K₂MnZr₂Se₆ [P4₃2₁2, #96] by ML-r2SCAN+rVV10 => bulk elastic modulus 36.2 GPa